Approximate values: calculated results with some random noise added.

[approximate PBE0] The (−2/0) defect level above the top of the valence band for a S–Sr defect pair (SO–SrHf) in monoclinic hafnium(IV) oxide is 2.90 eV.
Result for an a-Al2Hf2O7/AlGaAs2 stack (remark: a learned potential made the glass; this method failed its lab check), approximate r2SCAN with hybrid band edges level, valence band offset of the semiconductor with respect to the insulator: about 3.09 eV.
At the approximate DFT-r2SCAN level, the activation energy for diffusion (Ea) for the Ge–vacancy pair moving on the Ta sublattice in bcc elemental tantalum is 3.61 eV.
Note that the approximate DFT-r2SCAN max. ETS over solute jumps for the Ga–vacancy pair moving on the Si sublattice in 3C-carborundum (charge state -2, unpaired electrons: 3) (remark: The lowest form has the vacancy as far from the guest as the definition allows, so they may repel, and be kept together only by the definition; If the spin changes on the way, to 1 unpaired electrons, the barrier in r2SCAN could be as low as 3.69 eV; If the spin changes on the way, to 1 unpaired electrons, the barrier in HSE06 could be as low as 3.60 eV) is about 3.29 eV.
Using approximate r2SCAN+rVV10 with HSE06 band edges, we find that the conduction band offset of the film with respect to the substrate for a MgH2(101) (P42/mnm)/PbI2(0001) (P63mc) [4H polytype] junction is about 2.93 eV.
The approximate DFT-r2SCAN value of the (−2/−1) defect level above the top of the valence band for Ca on Al's site next to Ca on Al's site in α-Al2O3 (R-3c) is 1.61 eV.
For PtTe2 on ZrNI (remark: this method failed a lab check: barrier for holes), the valence band offset of the bottom layer with respect to the top layer expected from approximate r2SCAN+rVV10 with HSE06 band edges is about -0.66 eV.
In the case of an Al–F defect pair (AlMg–FO) in magnesium monoxide, the (0/+2) defect level below the bottom of the conduction band from approximate DFT-HSE06 is about 0.1 eV.
Note that the approximate r2SCAN+rVV10 with HSE06 band edges valence band offset of the film with respect to the substrate for a BaB2Se6(001) (Cmce)/ZnSnAs2(100) (I-42d) junction is -1.82 eV.
